Predictions of a model fitted to DFT for materials that may not exist:

Within ML-r2SCAN+U, a neutral O vacancy in Li$_8$Al$_2$Ge$_2$N$_2$O$_7$ (Pc, #7) (O-rich) is found to have a formation energy E$_f$ of 5.4 eV.

A neutral O vacancy in Tl$_{12}$Ru$_{12}$O$_{41}$ (I$\bar{4}$m2, #119) (O-rich) was studied in ML-r2SCAN meta-GGA, where its formation energy E$_f$ equals 0.5 eV.

Within ML-r2SCAN meta-GGA, a neutral Se vacancy in ScNbSe2 (P-6m2) (Se-rich) is found to have a formation energy E$_f$ of 4.5 eV.

Within ML-r2SCAN meta-GGA, a neutral O vacancy in In6WO12 (R-3) (O-rich) is found to have a formation energy E$_f$ of 4.0 eV.

Within ML-HSE06 hybrid DFT, a neutral O vacancy in MgBe$_2$(PO$_4$)$_2$ (P$\bar{3}$c1, #165) (O-rich) is found to have a formation energy E$_f$ of 4.9 eV.

A neutral Ge vacancy in Ga2GeO5 (Pnma) (Ge-rich) was studied in ML-r2SCAN meta-GGA, where its formation energy E$_f$ equals 9.7 eV.

Within ML-r2SCAN meta-GGA, a neutral Fe vacancy in Fe$_3$Rh (Fm$\bar{3}$m, #225) (Fe-rich) is found to have a formation energy E$_f$ of 1.7 eV.

A neutral Zn vacancy in ZnS (F-43m) (Zn-rich) was studied in ML-r2SCAN meta-GGA, where its formation energy E$_f$ equals 4.7 eV.

A neutral N vacancy in Zr$_8$Sc$_4$Zn$_3$N$_6$ (Cmcm, #63) (N-rich) was studied in ML-r2SCAN meta-GGA, where its formation energy E$_f$ equals 4.5 eV.

A neutral Ni vacancy in FeNiAu$_6$ (Imm2, #44) (Ni-rich) was studied in ML-r2SCAN meta-GGA, where its formation energy E$_f$ equals 0.3 eV.

A neutral Se vacancy in CuSbOSe (Pmc2$_1$, #26) (Se-rich) was studied in ML-r2SCAN meta-GGA, where its formation energy E$_f$ equals 2.0 eV.

A neutral Zr vacancy in ordered Hf$_{0.25}$Zr$_{0.75}$O$_2$ (P$\bar{1}$, #2) (Zr-rich) was studied in ML-r2SCAN meta-GGA, where its formation energy E$_f$ equals 15.3 eV.

A neutral Ag vacancy in Fr$_{12}$Ag$_5$CuSnTa$_5$Te$_{20}$Se$_4$ (F222, #22) (Ag-rich) was studied in ML-r2SCAN+rVV10, where its formation energy E$_f$ equals 1.2 eV.

Within ML-r2SCAN+rVV10, a neutral Se vacancy in KAlSe$_2$ (I4/mcm, #140) (Se-rich) is found to have a formation energy E$_f$ of 3.9 eV.

A neutral O vacancy in NaAgO (I4/mmm, #139) (O-rich) was studied in ML-r2SCAN meta-GGA, where its formation energy E$_f$ equals 2.9 eV.

A neutral Ir vacancy in ZnCoNi$_6$Ir$_4$ (P$\bar{1}$, #2) (Ir-rich) was studied in ML-r2SCAN meta-GGA, where its formation energy E$_f$ equals 1.3 eV.